Zn(0001) in contact with C(001) (diamond structure); ML-r2SCAN+rVV10 (remark: this method failed a lab check); separation work 2.16 J/m²
Al(111) in contact with Sn-ended Ti2SnC(0001) (211 MAX structure); ML-r2SCAN+rVV10 (remark: this method failed a lab check); separation work 1.67 J/m²
Zr(0001) in contact with WO3(001) (monoclinic tungsten trioxide structure); ML-r2SCAN+rVV10 (remark: this method failed a lab check); separation work 3.73 J/m²
Nb(110) in contact with TaN(001) (rock salt structure); ML-r2SCAN+rVV10 (remark: this method failed a lab check); separation work 3.50 J/m²
Li(110) in contact with ZnO(10−10) (wurtzite structure); ML-r2SCAN+rVV10 (remark: this method failed a lab check); separation work 1.84 J/m²
Os(0001) in contact with Si-ended W5Si3(110) (W5Si3 structure); ML-r2SCAN+rVV10 (remark: this method failed a lab check); separation work 4.40 J/m²
Cu3Au(111) in contact with TiO2(110) (rutile structure); ML-r2SCAN+rVV10 (remark: this method failed a lab check); separation work 1.05 J/m²
Sn(100) on ReO3(110) (rhenium trioxide structure); ML-r2SCAN+rVV10 (remark: this method failed a lab check); separation work 0.63 J/m²
TiN(001) on B-ended TaB2(0001) (aluminium diboride structure); ML-r2SCAN+rVV10 (remark: this method failed a lab check); separation work 2.05 J/m²
CoAl(110) in contact with BaO-ended BaZrO3(001) (cubic perovskite structure); ML-r2SCAN+rVV10 (remark: this method failed a lab check); separation work 0.85 J/m²
Ce(111) in contact with Hf-ended SrHfO3(010) (orthorhombic perovskite structure); ML-r2SCAN+rVV10 (remark: this method failed a lab check); separation work 1.77 J/m²
K(110) on LiTaO3(11−20) (lithium niobate structure); ML-r2SCAN+rVV10 (remark: this method failed a lab check); separation work 0.67 J/m²
Ag(111) in contact with IrSi(010) (MnP structure); ML-r2SCAN+rVV10 (remark: this method failed a lab check); separation work 2.54 J/m²
Ir(001) in contact with OsB2(210) (ruthenium diboride structure); ML-r2SCAN+rVV10 (remark: this method failed a lab check); separation work 4.50 J/m²
Na(110) on YF3(001) (β-YF3 structure); ML-r2SCAN+rVV10 (remark: this method failed a lab check); separation work 0.57 J/m²
Zn(0001) in contact with BeO(10−10) (wurtzite structure); ML-r2SCAN+rVV10 (remark: this method failed a lab check); separation work 0.42 J/m²